Rough figures, taken from calculations and perturbed at random

approximate hybrid DFT (HSE06) gives Be on Ga's site next to interstitial H in beta-Ga2O3 (C2/m) a binding energy of the complex (EF = Ev + Eg/2, > 0 is attractive) of 0.94 eV.
approximate DFT (r2SCAN) predicts that interstitial Ta diffusion in corundum aluminum(III) oxide (R3̄c, rhombohedral) (net charge +5) (remark: 1 of the search's elastic bands or relaxations gave no result, which could hide a lower path; In r2SCAN a form with the displaced host atom further from the guest, or the host further rearranged, lies up to 0.3 eV below the lowest compact form) has a migration energy along [0 0 1] of 5.56 eV.